Surrogate-model predictions

the tetragonal Zr2Ni (211)/hexagonal Ta2AlC (0001) interface was studied in ML-r²SCAN+rVV10, where its ideal work of separation (W_sep) equals 4.54 J/m². Within ML-r²SCAN+rVV10, Pm-3m SrMg(100) on I4/mcm RbN3(001) (remark: this method failed a lab check: work of separation) is found to have an ideal work of separation (W_sep) of 0.67 J/m².